Estimates for ideal, clean interfaces

Li (100) grown on ScB2 (11-20) was studied in estimated r2SCAN+rVV10, where its work of separation equals 2.3 J/m².
Within estimated r2SCAN+rVV10, Ti (10-11) grown on TcP3 (100) (remark: this method failed a lab check: work of separation) is found to have a work of separation of 4.8 J/m².
Within estimated r2SCAN+rVV10, I41/amd Sn(101) on P63/mmc TlInS2(0001) (remark: this method failed a lab check: work of separation) is found to have a work of separation of 0.4 J/m².
Within estimated r2SCAN+rVV10, Mo3Si (110) grown on MgTe2 (100) (remark: this method failed a lab check: work of separation) is found to have a work of separation of 2.7 J/m².
CsO (010) grown on hexagonal BN (0001) was studied in estimated r2SCAN+rVV10, where its work of separation equals 0.3 J/m².
Fm-3m ThN(100) on Pnma Sr2Si(001) was studied in estimated r2SCAN+rVV10 (remark: this method failed a lab check: work of separation), where its work of separation equals 0.8 J/m².
Within estimated r2SCAN+rVV10, Fm-3m Ir(110) on P6/mmm HfB2(11-20) is found to have a work of separation of 5 J/m².
TiAl (101) grown on ZrGe2 (001) was studied in estimated r2SCAN+rVV10, where its work of separation equals 2.9 J/m².
Within estimated r2SCAN+rVV10, Sr (10-11) grown on Cr3C2 (001) is found to have a work of separation of 1.9 J/m².
ilmenite-type CaSnO3 (01-12) grown on LiO (0001) was studied in estimated r2SCAN+rVV10, where its work of separation equals 1.2 J/m².
TbMg (100) grown on NiSb (10-11) was studied in estimated r2SCAN+rVV10, where its work of separation equals 3.2 J/m².
Pm-3m RuAl(110) on F-43m AlAs(110) was studied in estimated r2SCAN+rVV10 (remark: this method failed a lab check: work of separation), where its work of separation equals 2.3 J/m².
Within estimated r2SCAN+rVV10, TbAs (100) grown on LaGa2 (10-11) is found to have a work of separation of 1.3 J/m².
ScAl3 (110) grown on V3B2 (201) was studied in estimated r2SCAN+rVV10, where its work of separation equals 3.6 J/m².
Within estimated r2SCAN+rVV10, FeAl6 (001) grown on ScCl3 (0001) (remark: this method failed a lab check: work of separation) is found to have a work of separation of 0.3 J/m².
LiF (100) grown on Nd2O2Se (01-11) was studied in estimated r2SCAN+rVV10, where its work of separation equals 0.6 J/m².
Within estimated r2SCAN+rVV10, LiRhO2 (0001) grown on GaP (110) is found to have a work of separation of 0.5 J/m².
NbIr3 (111) grown on SrMg2Bi2 (0001) was studied in estimated r2SCAN+rVV10 (remark: this method failed a lab check: work of separation), where its work of separation equals 2.1 J/m².
rhombohedral LaAlO3 (10-14) grown on CaPtO3 (110) was studied in estimated r2SCAN+rVV10, where its work of separation equals 3.8 J/m².
Within estimated r2SCAN+rVV10, SrZnO2 (001) grown on SiSe2 (100) is found to have a work of separation of 0.3 J/m².
Nb(110) on MoC(10−11) (tungsten carbide structure) was studied in estimated r2SCAN+rVV10 (remark: this method has passed no lab check, and failed one on pairs that react), where its work of separation equals 4.7 J/m².
MoP (0001) grown on CuS (0001) was studied in estimated r2SCAN+rVV10, where its work of separation equals 4.3 J/m².
InPS4 (100) grown on ZnF2 (100) was studied in estimated r2SCAN+rVV10, where its work of separation equals 0.4 J/m².
Within estimated r2SCAN+rVV10, cubic ZnS (110) grown on HfS2 (0001) is found to have a work of separation of 0.2 J/m².